Estimates for ideal, clean interfaces

compound	theory	ideal work of separation [J/m2]
cubic HoAs(100) grown on cubic HoRh(111)	estimated r2SCAN+rVV10	2.08